Machine-learning estimates, not calculations

[ML-r²SCAN] 3C-SiC, O_i diffusion, doubly positive: migration barrier = 3.5 eV
[ML-r²SCAN] polar orthorhombic HfO2, Ru_i diffusion, net charge 0: migration barrier = 1.85 eV
[ML-r²SCAN] zinc-blende AlAs, vacancy-assisted diffusion of substitutional Cd on Al sites, net charge -4: migration barrier = 1.9 eV
[ML-predicted r²SCAN] ZnS (F-43m), Hf migration by the vacancy mechanism, zinc-blende, on Zn's site, paired with a vacancy of Zn, charge 0: migration barrier = 1.58 eV
[ML-estimated r²SCAN] ZnTe (F-43m), Re migration by the interstitial mechanism, zinc-blende, charge 0: migration barrier = 0.99 eV
[surrogate HSE] monoclinic ZrO2, Au_i diffusion, singly positive: migration barrier = 2.27 eV
[estimated r²SCAN] zinc-blende GaAs, W_i diffusion, doubly positive: migration barrier = 1.26 eV
[ML-estimated r²SCAN] bixbyite Sc2O3, Hf_i diffusion, net charge +4: migration barrier = 2.26 eV
[surrogate r²SCAN] rock-salt MgO, I_i diffusion, singly positive: migration barrier = 1.07 eV
[ML-estimated HSE] diamond-cubic Ge, vacancy-assisted diffusion of substitutional Sn on Ge sites, net charge 0: migration barrier = 1.07 eV
[ML-predicted HSE] zinc-blende CdTe, Cr_i diffusion, triply positive: migration barrier = 1.01 eV
[ML-r²SCAN] diamond-cubic Si, La_i diffusion, singly positive: migration barrier = 1.51 eV